Learned estimates of DFT results for possibly hypothetical materials (not first-principles results)

| Formula | Space group | System | Functional | Remark | Result |
|---|---|---|---|---|---|
| BaCl₂(101)/TiN(100) interface | - | - | ML-r2SCAN+rVV10 | this method failed a lab check | work per unit area to separate the interface into two free surfaces 0.53 J/m2 |
| cubic ytterbium iridium bromide (YbIrBr₃) | Pm3̄m | (221) surface plane | an ML model of the study of adsorption in HSE06 (starting from r2SCAN's structures) | - | adsorption energy E_ads of O at the HSE06 level 0.93 eV |
| hexagonal niobium tungsten magnesium carbide (Nb₃W₂Mg₃C) | P6₃/mcm | (101̄0) surface plane | ML-r2SCAN+rVV10 | - | specific surface energy 1.94 J/m2 |
| solid solution of carbon in nickel at a temperature of 550 K | - | - | ML-DFT (r2SCAN) | - | ΔG_seg (bulk → GB) -0.82 eV |
| Mo | Im-3m | dilute Pt solute | ML-DFT (r2SCAN) | - | solution energy referenced to the solute's elemental chemical potential 0.33 eV |
| tetragonal GaCuGeP₄ | I4̄m2 | - | ML-hybrid DFT (HSE06) | - | predicted energy band gap 1.02 eV |
| Al16Hf7PO39N | P1 | (100) surface | ML-DFT (r2SCAN) | - | ionisation energy 6.57 eV |
| ScLuO₃/KTaS₃ interface, strained to LaGaO₃ (001) | - | - | an ML model of a dielectric-dependent hybrid + SOC | this method failed a lab check | VBM of the first layer relative to the second layer 0.45 eV |
| AuPt on a-HfO₂, with 2 O/nm² at the interface | - | - | ML-DFT (r2SCAN) | a learned potential made the glass; this method failed a lab check | eWF 5.73 eV |
| Ti–Al–La–O glass (13.1 at.% Ti, 13.1 at.% Al, 11.2 at.% La and 62.6 at.% O) | - | - | ML-r2SCAN+rVV10 | a learned potential made the glass | dens. 4.57 g/cm³ |
| MgO(100)/CdTe(110) | - | - | ML-r2SCAN+rVV10 with HSE06 band edges | - | VBM of the film relative to the substrate -1.07 eV |
| tetragonal NpTi₃C₃Br₂O₁₄ | I4₁/a | - | ML-hybrid DFT (HSE06) | - | predicted energy band gap 2.21 eV |
| RhPSe | Pca21 | - | ML-hybrid DFT (HSE06) | - | predicted energy band gap 1.75 eV |
| KSrAlF6 | P-31c | - | ML-r2SCAN+rVV10 | - | bulk elastic modulus 46.0 GPa |
| tetragonal Zn-Pt compound ZnPt | P4/mmm | Zn_Pt + Pt_Zn antisite pair, charge: 0 | ML-DFT (r2SCAN) | - | formation energy of a close antisite pair 1.65 eV |
| Zn–Nb–Al–O glass (32.7 at.% Zn, 5.8 at.% Nb, 5.8 at.% Al and 55.8 at.% O) | - | - | ML-r2SCAN+rVV10 | a learned potential made the glass | dens. 5.17 g/cm³ |